Output of a DFT surrogate:

We ran ML-r2SCAN+rVV10 shifted to the HSE06 gap on C14H12Ag2S2O4 [C2/c] and found that its onset of direct absorption at 1 per μm is 3.52 eV.
We ran ML-r2SCAN+rVV10 shifted to the HSE06 gap on Cs4Tl3NaH8 (cesium thallium sodium hydride) [Cm, #8] and found that its onset of direct absorption at 1 per μm is 2.61 eV.
We ran ML-r2SCAN shifted to the HSE06 gap on KNa2Li3Cr3O12 [I-42m, #121] and found that its onset of direct absorption at 1 per μm is 4.38 eV.
We ran ML-r2SCAN shifted to the HSE06 gap on NaYAs2O7 [C2, #5] and found that its onset of direct absorption at 1 per μm is 6.13 eV.
We ran ML-r2SCAN shifted to the HSE06 gap on Ba2GeTiO6 [Fm-3m, #225] and found that its onset of direct absorption at 1 per μm is 4.22 eV.
When K2BeTe2 [Ibam] is calculated with ML-r2SCAN+rVV10 shifted to the HSE06 gap, the onset of direct absorption at 1 per μm is 3.66 eV.
We ran ML-r2SCAN shifted to the HSE06 gap + spin-orbit coupling on Na2Li8U11Mo2O44 [P-1, #2] and found that its onset of direct absorption at 1 per μm is 3.29 eV.
We ran ML-r2SCAN shifted to the HSE06 gap on Ge2Pd(N3)4 [P21/c, #14] and found that its onset of direct absorption at 1 per μm is 3.49 eV.
When PbFe4V2O12 (lead iron vanadium oxide) [R3m, #160] is calculated with ML-r2SCAN+U shifted to the HSE06 gap, the onset of direct absorption at 1 per μm is 3.23 eV.
When RbFe2Sb6 (rubidium iron antimonide) [C2, #5] is calculated with ML-r2SCAN+U+rVV10 shifted to the HSE06 gap, the onset of direct absorption at 1 per μm is 0.99 eV.
We ran ML-r2SCAN+rVV10 shifted to the HSE06 gap on C12H32Er2O22 [P-1] and found that its onset of direct absorption at 1 per μm is 6.78 eV.
We ran ML-r2SCAN+rVV10 shifted to the HSE06 gap on CoZrSe3 (cobalt zirconium selenide) [Ama2, #40] and found that its onset of direct absorption at 1 per μm is 1.28 eV.
We ran ML-r2SCAN+rVV10 shifted to the HSE06 gap on PdSe2O5 [Cmcm, #63] and found that its onset of direct absorption at 1 per μm is 3.39 eV.
When CRuCo4O7 [Cc, #9] is calculated with ML-r2SCAN+U shifted to the HSE06 gap, the onset of direct absorption at 1 per μm is 1.83 eV.
When Ge4TeS3 [Pmn21, #31] is calculated with ML-r2SCAN+rVV10 shifted to the HSE06 gap, the onset of direct absorption at 1 per μm is 1.23 eV.
We ran ML-r2SCAN shifted to the HSE06 gap on NaPdMnO4 (sodium palladium manganese oxide) [Imma, #74] and found that its onset of direct absorption at 1 per μm is 2.49 eV.